Calculated results with some random noise added

Crystal; Symmetry; Case; Functional; Remark; Result
rutile TiO2; P4_2/mnm; F_O–Nb_Ti pair; approximate HSE06; sensitive to the host's soft mode; E_b for Fermi level at the host's own trapped hole's level (energy released on pairing) -0.24 eV
ZB GaAs; -; Zn_Ga–Li_i pair; approximate HSE06; -; E_b for neutral defects (energy released on pairing) 1.44 eV
Si-I; -; Sb_Si–V_Si pair; approximate HSE06; -; E_b for (Sb_Si–V_Si)^{×} formed from Sb_Si^{•} + V_Si′ (energy released on pairing) 1.68 eV
β-Si3N4; P63/m; Ge on Si's site next to Mg on Si's site; approximate HSE06; -; E_b for (Ge_Si–Mg_Si)^{×} formed from Ge_Si^{×} + Mg_Si^{×} (energy released on pairing) 0.15 eV
m-ZrO2; -; Cl_O–Sr_Zr pair; approximate HSE06; -; E_b for (Cl_O–Sr_Zr)′ formed from Cl_O^{•} + Sr_Zr′′ (energy released on pairing) 1.04 eV
bixbyite In2O3; Ia-3; Ga_In–N_O pair; approximate HSE06; -; E_b for (Ga_In–N_O)^{••} formed from Ga_In^{×} + N_O^{••} (energy released on pairing) 1.05 eV
InGaZnO4; P2/m; Mg_Zn–Si_Ga pair, modeled as an ordered alloy; approximate HSE06; -; E_b for neutral defects (energy released on pairing) -0.09 eV
cubic ZnSe; -; N_Se–V_Se pair; approximate HSE06; -; E_b for Fermi energy at the valence band edge (energy released on pairing) 0.83 eV
hexagonal La2O3; P-3m1; Zr_La–V_La pair; approximate HSE06; -; E_b for (Zr_La–V_La)′′ formed from Zr_La^{•} + V_La′′′ (energy released on pairing) 0.96 eV
zinc-blende GaSb; F-43m; Be on Ga's site next to Be on Ga's site; approximate HSE06; -; E_b for Fermi energy at the valence band edge (energy released on pairing) -0.19 eV
monoclinic HfO2; -; Sn_Hf–W_Hf pair; approximate HSE06; -; E_b for (Sn_Hf–W_Hf)^{••} formed from Sn_Hf^{×} + W_Hf^{••} (energy released on pairing) 0.32 eV
C; Fd-3m; P_C–Si_C pair; approximate HSE06; -; E_b for (P_C–Si_C)^{•} formed from P_C^{•} + Si_C^{×} (energy released on pairing) -2.24 eV
wurtzite GaN; -; Ca_Ga–F_i pair; approximate HSE06; "Ca_Ga–F_i(0) can rearrange into a lower defect; Ca_Ga–F_i can rearrange into a lower defect; F_i can rearrange into a lower defect"; E_b for neutral defects (energy released on pairing) 1.5 eV
alpha-quartz SiO2; P3221; Al on Si's site next to interstitial Cu; approximate HSE06; -; E_b for neutral defects (energy released on pairing) 7.01 eV
zinc-blende AlAs; F-43m; vacancy of Al next to interstitial H; approximate HSE06; "v_Al–H_i can rearrange into a lower defect; v_Al can rearrange into a lower defect"; E_b for (V_Al–H_i)^{×} formed from V_Al′ + H_i^{•} (energy released on pairing) 2.16 eV
4H-SiC; -; C_Si–C_i pair; approximate HSE06; -; E_b for (C_Si–C_i)^{×} formed from C_Si^{×} + C_i^{×} (energy released on pairing) 3.45 eV
zincite (ZnO); -; Sn_Zn–Sn_Zn pair; approximate HSE06; -; E_b for (Sn_Zn–Sn_Zn)^{••} formed from Sn_Zn^{•} + Sn_Zn^{•} (energy released on pairing) 0.26 eV
bromellite (BeO); -; B_Be–F_O pair; approximate HSE06; B_Be–F_O can rearrange into a lower defect; E_b for (B_Be–F_O)^{•} formed from B_Be^{×} + F_O^{•} (energy released on pairing) 1.11 eV
wurtzite AlN; P63mc; O on N's site next to a vacancy of Al; approximate HSE06; v_Al can rearrange into a lower defect; E_b for Fermi energy at the conduction band edge (energy released on pairing) 2.21 eV
CaF2; Fm-3m; Na_Ca–H_i pair; approximate HSE06; -; E_b for (Na_Ca–H_i)′′ formed from Na_Ca′ + H_i′ (energy released on pairing) -0.07 eV
θ-Al2O3; C2/m; Hf_Al–V_O pair; approximate HSE06; -; E_b for Fermi energy at mid-gap (energy released on pairing) -0.31 eV
beta-Ga2O3; -; S_O–Sn_Ga pair; approximate HSE06; "S_O–Sn_Ga(+5) may not be converged; S_O(+4) may not be converged; the host may rearrange around S_O(+4)"; E_b for (S_O–Sn_Ga)^{•••••} formed from S_O^{••••} + Sn_Ga^{•} (energy released on pairing) -1.8 eV
Si2N2O; Cmc2_1; C_N–O_N pair; approximate HSE06; -; E_b for (C_N–O_N)′′ formed from C_N′ + O_N′ (energy released on pairing) -0.21 eV
ZB InP; -; O_P–Si_In pair; approximate HSE06; -; E_b for (O_P–Si_In)^{••} formed from O_P^{•} + Si_In^{•} (energy released on pairing) 0.16 eV
h-BN; P6_3/mmc; B_N–C_N pair; approximate HSE06; -; E_b for (B_N–C_N)′′ formed from B_N′ + C_N′ (energy released on pairing) -1.18 eV
cubic Sc2O3; -; F_O–V_Sc pair; approximate HSE06; -; E_b for (F_O–V_Sc)′′ formed from F_O^{•} + V_Sc′′′ (energy released on pairing) 1.31 eV
zinc blende Si0.5Ge0.5; -; As_Si–Sn_Ge pair, modeled as an ordered alloy; approximate HSE06; "As_Si–Sn_Ge(+1) can rearrange into a lower defect; Sn_Ge(0) can rearrange into a lower defect"; E_b for neutral defects (energy released on pairing) -0.08 eV
ordered Hf0.5Zr0.5O2; Pc; La_Hf–Si_Hf pair, modeled as an ordered alloy; approximate HSE06; "the host may rearrange around La_Hf–Si_Hf(+2); the host may rearrange around La_Hf(+1)"; E_b for (La_Hf–Si_Hf)^{••} formed from La_Hf^{•} + Si_Hf^{•} (energy released on pairing) 0.16 eV
rock salt MgO; -; F_O–V_Mg pair; approximate HSE06; -; E_b for (F_O–V_Mg)^{••} formed from F_O^{•} + V_Mg^{•} (energy released on pairing) 0.59 eV
c-BAs; -; Si_As–Si_As pair; approximate HSE06; -; E_b for (Si_As–Si_As)′′ formed from Si_As′ + Si_As′ (energy released on pairing) -0.94 eV